# Approximate values from a learned model for known or invented materials

compound	functional	remark	conduction-band offset ΔEc (barrier for electrons) [eV]
amorphous Hf₀.₆Mg₀.₄O₁.₆–gallium nitride interface	ML-r2SCAN with hybrid band edges	a learned potential made the glass; this method failed a lab check	1.85
amorphous Sc₀.₉Y₀.₁O₁.₅–silicon interface	ML-r2SCAN with hybrid band edges	a learned potential made the glass; this method failed a lab check	1.59
amorphous Zr0.7Si0.3O2 on InGaAs2	ML-r2SCAN with hybrid band edges	a learned potential made the glass; this method failed a lab check	2.84
amorphous Ta₀.₇Tm₀.₃O₁.₃₄N₀.₅₇–4H-SiC interface	ML-r2SCAN with hybrid band edges	a learned potential made the glass; this method failed a lab check; 4f levels left out	-0.32